Estimated by a model fitted to DFT

[ML-r2SCAN+rVV10] hexagonal Co(0001)/cubic TbMg(111) junction: work of separation = 3.1 J/m²